Sc (P63/mmc), dilute Ba solute
functional: ML-r2SCAN
solution energy relative to the elemental solute: 2.06 eV

Pt (Fm-3m), dilute Ge solute
functional: ML-r2SCAN
solution energy relative to the elemental solute: -0.72 eV

bcc Al, isolated Sr solute atom
functional: ML-r2SCAN
solution energy relative to the elemental solute: 1.58 eV

Zn (Fm-3m), isolated Ag solute atom
functional: ML-r2SCAN
solution energy relative to the elemental solute: 0.24 eV

Mo, isolated Ti solute atom
functional: ML-r2SCAN
solution energy relative to the elemental solute: -0.98 eV

Sb (R-3m), dilute Zr solute
functional: ML-r²SCAN+rVV10
solution energy relative to the elemental solute: 0.27 eV

Bi (R-3m), isolated Zr solute atom
functional: ML-r²SCAN+rVV10
solution energy relative to the elemental solute: 0.82 eV

Sn (Cmce), isolated Ag solute atom
functional: ML-r²SCAN+rVV10
solution energy relative to the elemental solute: 0.67 eV